Estimates, from a fitted model

For each compound: ML-estimated Debye temperature [K]; ML-estimated shear modulus [gigapascals]; ML-estimated highest phonon frequency [cm^-1]; ML-estimated coefficient of thermal conductivity [W/(cm K)]; ML-estimated volume per atom [Å³]
CuInY 291, 44.0, 200, 0.23, 21
Zn0.3Co0.7S2 445, 56, 460, 0.052, 15.5
V1.05Mn0.95 482, 85, 290, 0.36, 12.4
AlLaSr4 163, 9.6, 170, 0.0072, 43
V0.29Ta0.71 256, 55, 270, 0.24, 17.0
Ni45Pd7 419, 75, 290, 1.4, 11.5
CaCu2Sb2 (space group I4/mmm, tetragonal) 230, 20.1, 200, 0.24, 21
Li2S3Si (space group P-1, triclinic) 373, 18.3, 590, 0.036, 19.2